Surrogate-model predictions

estimated HSE06 run on alpha-Al2O3 (space group R-3c), Ca on Al's site next to interstitial Mn finished: pair binding energy (Ca_Al^{0} + Mn_i^{4+} → (Ca_Al–Mn_i)^{4+}, isolated defects minus complex) = 1.16 eV
ML-HSE06 run on zinc-blende gallium phosphide, pair made of vanadium at an interstitial site and silicon incorporated on the phosphorus sublattice finished: pair binding energy (Si_P^{1-} + vanadium_i^{1+} → (Si_P–vanadium_i)^{0}, isolated defects minus complex) = 0.73 eV
estimated HSE06 run on wurtzite aluminum nitride, aluminum–lithium defect pair (Al_i–Li_Al) finished: pair binding energy (Li_Al^{1-} + Al_i^{3+} → (Li_Al–Al_i)^{2+}, isolated defects minus complex) = 4.13 eV
estimated HSE06 run on HZO (HfZrO4) (space group Pc), yttrium–germanium defect pair (Y_Zr–Ge_Zr), atomically ordered alloy (remark: shallow levels aren't counted) finished: charge-state transition level (1+/0) referenced to the VBM = 0.58 eV
ML-HSE06 run on polar orthorhombic hafnium oxide (space group Pca2_1), zirconium–sulfur defect pair (Zr_Hf–S_O) (remark: shallow levels aren't counted) finished: charge-state transition level (4+/2+) referenced to the VBM = 1.42 eV
estimated HSE06 run on ZrO2 (space group P21/c), C migration by the interstitial mechanism, monoclinic, charge +2 finished: migration barrier = 1.42 eV
ML-r2SCAN run on MgO (space group Fm-3m), La migration by the vacancy mechanism, rock-salt, on Mg's site, paired with a vacancy of Mg, charge -1 finished: migration barrier = 2.93 eV
surrogate HSE06 run on diamond-cubic germanium, potassium–gold defect pair (K_i–Au_Ge) (remark: shallow levels aren't counted) finished: charge-state transition level (0/1-) referenced to the VBM = 0.42 eV